About these data: all values are estimated by a machine-learned model of the named method and are neither calculated nor measured. Some random noise has been added.

For reference, the ML-predicted r2SCAN+rVV10 work of separation after relaxation for nickel(111) on rock salt-structured vanadium nitride (110) with 11.8 atoms of oxygen per square nanometre between them (remark: this method has passed no lab check, and failed one on pairs that react) is 1.2 J m⁻².
The work of adhesion (energy per area to part the interface into relaxed surfaces, leaving the impurity where the energy is lower) for the aluminum(111)/molybdenum disilicide-structured molybdenum disilicide (001) junction incorporating 9.8e14 atoms/cm² of sulfur (remark: this method has passed no lab check, and failed one on pairs that react), according to ML-predicted r2SCAN+rVV10, is 0.8 J m⁻².
Our ML-predicted r2SCAN+rVV10 estimate of the relaxed work of separation (impurity left on the energetically preferred surface) for a layer of aluminum(111) on a substrate of rutile-structured tin dioxide (110) with 0.17 ML of boron sandwiched between them (remark: this method failed a lab check: a work of adhesion's change between two substrates) is 1.84 J m⁻².
Turning to indium(101) bonded to CrB-structured niobium monoboride (010) with a sheet density of 4.4e14 nitrogen atoms per cm² in between (remark: this method has passed no lab check, and failed one on pairs that react), the ML-predicted r2SCAN+rVV10 film-substrate work of separation (including relaxation, with the impurity remaining on the surface where it is more stable) amounts to 1.68 J m⁻².
With exchange and correlation described by ML-predicted r2SCAN+rVV10, the work of separation (relaxed, with the impurity staying on whichever surface gives the lower energy) for the rhenium(0001)/titanium dioxide (101) (rutile type) boundary decorated with 1.3e15 boron atoms per square centimetre (remark: this method failed a lab check: a work of adhesion's change between two substrates) is 1.4 J m⁻².
The work of adhesion (energy per area to part the interface into relaxed surfaces, leaving the impurity where the energy is lower) that ML-predicted r2SCAN assigns to a film of iridium(111) on fluorite-structured strontium fluoride (110) with chlorine at 9.6 atoms per nm² at the interface (remark: not checked against measurements) is 0.2 J m⁻².
The table lists the ML-predicted r2SCAN interfacial work of separation (both surfaces relaxed, impurity retained by the one that binds it more strongly) for antimony(0001) on tugarinovite-structured molybdenum dioxide (010) with fluorine at an areal density of 5.6 nm^-2 trapped beneath the film (remark: not checked against measurements) as about 0.07 J m⁻².
We consider palladium(111) on rock salt-structured barium oxide (001) with carbon at 11.7 atoms per nm² trapped beneath the film (remark: this method failed a lab check: a work of adhesion's change between two substrates), for which the ML-predicted r2SCAN+rVV10 relaxed interfacial work of separation is 1.8 J m⁻².
The ML-predicted r2SCAN prediction for the work of separation (relaxed, with the impurity staying on whichever surface gives the lower energy) of a layer of gallium(010) on a substrate of WSi-ended W5Si3-structured pentatungsten trisilicide (110) with an amount of oxygen equivalent to 0.57 ML sandwiched between them (remark: not checked against measurements) is about 2.0 J m⁻².
Within the ML-predicted r2SCAN+rVV10 approximation, the relaxed work of adhesion for the antimony(0001)/Zr-ended aluminium diboride-structured zirconium diboride (0001) stack with 11.5 boron atoms per square nanometre between the layers (remark: this method has passed no lab check, and failed one on pairs that react) takes the value 1.57 J m⁻².
The short answer is that the ML-predicted r2SCAN relaxed film-substrate work of separation for Sr-ended cubic perovskite-structured strontium molybdate(IV) (001) covered first with 7.2e14 carbon atoms per square centimetre and then with antimony(0001) (remark: not checked against measurements) is 0.32 J m⁻².
ML-predicted r2SCAN predicts the relaxed separation work for magnesium(0001) on CrB-structured yttrium monosilicide (010) with 9.2 atoms of titanium per square nanometre where the two meet (remark: not checked against measurements) to be about 2.1 J m⁻².
When CuAu(101) on monoclinic tungsten trioxide-structured tungsten trioxide (001) with 1.3e15 carbon atoms per square centimetre where the two meet (remark: not checked against measurements) is treated with ML-predicted r2SCAN, the film-substrate work of separation (including relaxation, with the impurity remaining on the surface where it is more stable) is 0.2 J m⁻².
Q: What is the ML-predicted r2SCAN+rVV10 interfacial work of separation for platinum(111) on Ga-ended 211 MAX-structured Ti2GaC(0001) with 14.1 atoms/nm² of carbon between them (remark: this method has passed no lab check, and failed one on pairs that react)? A: about 1.5 J m⁻².
The value we adopt for the ML-predicted r2SCAN work of adhesion (energy per area to part the interface into relaxed surfaces, leaving the impurity where the energy is lower) of the copper(001)/rutile-structured ruthenium dioxide (100) stack with fluorine at 8.4 atoms per nm² between the layers (remark: not checked against measurements) is 1.4 J m⁻².
ML-predicted r2SCAN+rVV10 relaxed work of separation (impurity left on the energetically preferred surface) for ruthenium aluminide (110) on ruthenium diboride-structured ruthenium diboride (210) with 5.1e14 hydrogen atoms per square centimetre trapped beneath the film (remark: this method has passed no lab check, and failed one on pairs that react): about 3.00 J m⁻².
For the titanium nitride (001)/CrB-structured vanadium monoboride (111) interface with 5.7 fluorine atoms per square nanometre (remark: this method has passed no lab check, and failed one on pairs that react), the film-substrate work of separation (including relaxation, with the impurity remaining on the surface where it is more stable) expected from ML-predicted r2SCAN+rVV10 is 1.10 J m⁻².
